According to ML-r2SCAN+rVV10 with HSE06 band edges, LiCl(100) (Fm-3m) on a C(111) (Fd-3m) substrate has a barrier height for holes going from LiCl to C of -1.40 eV.
At the ML-r2SCAN+rVV10 with HSE06 band edges level, Ba2PbO4(001) (I4/mmm) on a MoSe2(0001) (P63/mmc) substrate shows a barrier height for holes going from Ba2PbO4 to MoSe2 of -0.17 eV.
At the ML-r2SCAN+rVV10 with HSE06 band edges level, Ba4Sb2O(001) (I4/mmm) on a Sr2TiO4(001) (I4/mmm) substrate shows a barrier height for holes going from Ba4Sb2O to Sr2TiO4 of 2.84 eV.
According to ML-r2SCAN+rVV10 with HSE06 band edges, CdSe(110) (F-43m) on a ZrO2(100) (P42/nmc) substrate has a barrier height for holes going from CdSe to ZrO2 of 2.21 eV.
At the ML-r2SCAN+rVV10 with HSE06 band edges level, BaTe(100) (Fm-3m) on a CaTiO3(100) (P4mm) substrate shows a barrier height for holes going from BaTe to CaTiO3 of 2.56 eV.
At the ML-r2SCAN+rVV10 with HSE06 band edges level, Se(10-10) (P3121) on a Ta3N5(001) (Cmcm) substrate shows a barrier height for holes going from Se to Ta3N5 of 0.20 eV.
At the ML-r2SCAN+rVV10 with HSE06 band edges level, SiC2N4(110) (Pn-3m) on a GeTe(100) (Fm-3m) substrate shows a barrier height for holes going from SiC2N4 to GeTe of -2.90 eV.
According to ML-r2SCAN+rVV10 with HSE06 band edges, CuBr(111)B (F-43m) on an Ag3AsS4(010) (Pmn21) substrate has a barrier height for holes going from CuBr to Ag3AsS4 of 0.57 eV.
According to ML-r2SCAN+rVV10 with HSE06 band edges, P-3m1 MgBr2(0001) on I41/amd In2S3(001) has a barrier height for holes going from MgBr2 to In2S3 of -1.51 eV.
According to ML-r2SCAN+rVV10 with HSE06 band edges, R-3m Sr3V2O8(0001) on Pnnm FeAs2(101) has a barrier height for holes going from Sr3V2O8 to FeAs2 of -2.91 eV.
According to ML-r2SCAN+rVV10 with HSE06 band edges, BaCu2O2(001) (I41/amd) on a MoTe2(0001) (P63/mmc) substrate, lattice match 2 has a barrier height for holes going from BaCu2O2 to MoTe2 of 0.15 eV.
At the ML-r2SCAN+rVV10 with HSE06 band edges level, P42/mnm ZnF2(110) on R-3m BaSiF6(11-20) shows a barrier height for holes going from ZnF2 to BaSiF6 of 0.86 eV.
At the ML-r2SCAN+rVV10 with HSE06 band edges level, MgSb2O6(100) (P42/mnm) on a Sr2SnS4(100) (Ama2) substrate, lattice match 2 shows a barrier height for holes going from MgSb2O6 to Sr2SnS4 of -2.13 eV.
According to ML-r2SCAN+rVV10 with HSE06 band edges, Si3Ge(210) (P-4m2) [diamond structure (310)] on a CuInTe2(110) (I-42d) substrate has a barrier height for holes going from Si3Ge to CuInTe2 of 0.25 eV.
At the ML-r2SCAN+rVV10 with HSE06 band edges level, Zn3P2(001) (P42/nmc) on a Cs2PbCl6(100) (Fm-3m) substrate shows a barrier height for holes going from Zn3P2 to Cs2PbCl6 of 2.13 eV.
According to ML-r2SCAN+rVV10 with HSE06 band edges, CdS(10-10) (P63mc) on a GeO2(110) (P42/mnm) substrate has a barrier height for holes going from CdS to GeO2 of 2.14 eV.
At the ML-r2SCAN+rVV10 with HSE06 band edges level, R-3m CuRhO2(01-12) on R-3m RbSmO2(0001) (remark: 4f levels left out) shows a barrier height for holes going from CuRhO2 to RbSmO2 of -0.90 eV.
According to ML-r2SCAN+rVV10 with HSE06 band edges, Ca3BiN(100) (Pm-3m) on a Cu3TaS4(100) (P-43m) substrate has a barrier height for holes going from Ca3BiN to Cu3TaS4 of 2.64 eV.
According to ML-r2SCAN+rVV10 with HSE06 band edges, Li3N(11-20) (P6/mmm) on a Ba3As2O8(0001) (R-3m) substrate has a barrier height for holes going from Li3N to Ba3As2O8 of 4.30 eV.
At the ML-r2SCAN+rVV10 with HSE06 band edges level, LiF(100) (Fm-3m) on a CaMg2Sb2(0001) (P-3m1) substrate shows a barrier height for holes going from LiF to CaMg2Sb2 of -7.00 eV.
According to ML-r2SCAN+rVV10 with HSE06 band edges, SrAgP(10-10) (P63/mmc) on a BaSnO3(100) (Pm-3m) substrate, lattice match 2 has a barrier height for holes going from SrAgP to BaSnO3 of 3.17 eV.
At the ML-r2SCAN+rVV10 with HSE06 band edges level, Cu3VS4(100) (P-43m) on a RbHoO2(0001) (R-3m) substrate (remark: 4f levels left out) shows a barrier height for holes going from Cu3VS4 to RbHoO2 of -0.31 eV.
According to ML-r2SCAN+rVV10 with HSE06 band edges, ZnAl2O4(100) (Fd-3m) on a Ge(100) (Fd-3m) substrate has a barrier height for holes going from ZnAl2O4 to Ge of -3.81 eV.
According to ML-r2SCAN+rVV10 with HSE06 band edges, MoS2(0001) (R3m) on a NbBO4(110) (I41/amd) substrate, lattice match 2 has a barrier height for holes going from MoS2 to NbBO4 of 3.50 eV.
According to ML-r2SCAN+rVV10 with HSE06 band edges, RbHoS2(0001) (R-3m) on a SiO2(101) (P41212) substrate (remark: 4f levels left out) has a barrier height for holes going from RbHoS2 to SiO2 of 4.92 eV.
According to ML-r2SCAN+rVV10 with HSE06 band edges, YNbO4(010) (C2/c) on a Co3O4(100) (Fd-3m) substrate has a barrier height for holes going from YNbO4 to Co3O4 of -1.32 eV.
According to ML-r2SCAN+rVV10 with HSE06 band edges, SrAgP(0001) (P63/mmc) on a SrO(100) (Fm-3m) substrate, lattice match 2 has a barrier height for holes going from SrAgP to SrO of 3.54 eV.
According to ML-r2SCAN+rVV10 with HSE06 band edges, MgSe(100) (Fm-3m) on a LaCuOS(101) (P4/nmm) substrate has a barrier height for holes going from MgSe to LaCuOS of -0.43 eV.
At the ML-r2SCAN+rVV10 with HSE06 band edges level, PbSe(111) (Fm-3m) on a CaUO4(01-12) (R-3m) substrate shows a barrier height for holes going from PbSe to CaUO4 of 3.08 eV.
At the ML-r2SCAN+rVV10 with HSE06 band edges level, YScO3(001) (Pnma) on a ThOTe(001) (P4/nmm) substrate shows a barrier height for holes going from YScO3 to ThOTe of -1.24 eV.
According to ML-r2SCAN+rVV10 with HSE06 band edges, NdGaO3(100) (Pnma) on a PtF4(100) (Fdd2) substrate (remark: 4f levels left out) has a barrier height for holes going from NdGaO3 to PtF4 of 0.26 eV.
At the ML-r2SCAN+rVV10 with HSE06 band edges level, BiSe2(10-1) (C2/m) on a BaSnF6(10-10) (R-3) substrate shows a barrier height for holes going from BiSe2 to BaSnF6 of 5.76 eV.